Rough figures, taken from calculations and perturbed at random.

Based on approximate r2SCAN+rVV10 with HSE06 band edges, the valence band offset E_v(MoSi₂N₄) − E_v(BN) for monolayer BN stacked on monolayer MoSi₂N₄ (remark: this method failed a lab check: barrier for holes) is estimated at 1.14 eV.
According to approximate r2SCAN+rVV10 with HSE06 band edges, the valence band offset E_v(MoSe₂) − E_v(PdSe₂) for PdSe2 on MoSe2 (remark: this method failed a lab check: barrier for holes) equals 0.69 eV.
For monolayer HfSSe stacked on monolayer Sb₂Te₃ (remark: this method failed a lab check: barrier for holes), approximate r2SCAN+rVV10 with HSE06 band edges gives the valence band offset E_v(Sb₂Te₃) − E_v(HfSSe) as 1.1 eV.
For PtSe2 on MoTe2 (remark: this method failed a lab check: barrier for holes), approximate r2SCAN+rVV10 with HSE06 band edges gives the valence band offset E_v(MoTe₂) − E_v(PtSe₂) as about 0.38 eV.
This section concerns monolayer ZrS₃ stacked on monolayer SnS₂ (remark: this method failed a lab check: barrier for holes), whose valence band offset E_v(SnS₂) − E_v(ZrS₃) in approximate r2SCAN+rVV10 with HSE06 band edges is -0.6 eV.
The valence band offset E_v(WSi₂N₄) − E_v(PtSTe) that approximate r2SCAN+rVV10 with HSE06 band edges assigns to monolayer PtSTe stacked on monolayer WSi₂N₄ (remark: this method failed a lab check: barrier for holes) is -0.6 eV.
When monolayer GaS stacked on monolayer MgPSe₃ (remark: this method failed a lab check: barrier for holes) is treated with approximate r2SCAN+rVV10 with HSE06 band edges, the valence band offset E_v(MgPSe₃) − E_v(GaS) is 0.3 eV.
